Crystal	Symmetry	Method	Result
Ag3ZrF7	Cm	ML-r²SCAN shifted to the HSE06 gap	predicted onset energy in excess of the band gap E$_{g}$ 0.56 eV
NiAg$_{6}$Pt	P4/mmm	ML-r2SCAN	daylight transmittance of a 10 nm film 32 %